# Learned estimates of DFT results

Gd$_{2}$MgScFe$_{10}$O$_{15}$ [P6$_{3}$/mmc, #194], neutral V$_{\mathrm{Sc}}$ center, Sc-rich regime / ML-r2SCAN meta-GGA / formation energy E$_{f}$: 6.70 eV